# Approximate values from a learned model (not calculations)

When Zn$_7$Si$_2$O$_{11}$ in P4/nmm, #129 is calculated with ML-r2SCAN+U, the bulk modulus B$_0$ is 149 GPa.